Learned estimates of DFT results for materials that may not exist (not calculations)

orthorhombic AcAuO2 (Immm) by ML-DFT (r2SCAN) → vibrational Helmholtz free energy at 50 K 44.0 meV atom⁻¹
triclinic MoO2S (P-1) by ML-r2SCAN+U → vibrational Helmholtz free energy at 50 K 65.6 meV atom⁻¹
rhombohedral CoNi3S8 (R-3m) by ML-r2SCAN+U+rVV10 → vibrational Helmholtz free energy at 50 K 49.5 meV atom⁻¹
C13H6CrO5 (P-1) by ML-DFT (r2SCAN) → vibrational Helmholtz free energy at 50 K 181.2 meV atom⁻¹